| formula | method | remark | hole barrier from the first layer into the second [eV] |
|---|---|---|---|
| junction between β-(AlxGa1−x)2O3 (x = 0.25) and β-(AlxGa1−x)2O3 (x = 0.625), (001) orientation, at the in-plane lattice constant of β-Ga2O3 | an ML model of a dielectric-dependent hybrid+SOC | this method failed a lab check | 0.21 |